Approximate values from a learned model for real and hypothetical materials (not calculations):

With ML-r2SCAN+rVV10 with HSE06 band edges, we obtain for TiC(100)/1L MoSSe (S side down) (remark: this method failed a lab check) a Schottky barrier Φn of 0.4 eV.
Calculations on NaI·2H2O [P21/c] with ML-r2SCAN+rVV10 yield an effective mass of electrons of 0.4 m_e.
With ML-DFT-r2SCAN, we obtain for VCuF6 [R-3] an effective mass of electrons of 5 m_e.
With ML-DFT-r2SCAN, we obtain for Li4SiTiO6 [C2] an estimated band-gap energy of 3.7 eV.